Predictions of a model fitted to DFT.

According to ML-r²SCAN, FeNb10Sb5 [I422, No. 97] has a largest local spin moment inside an integration sphere of 2.68 μ_B.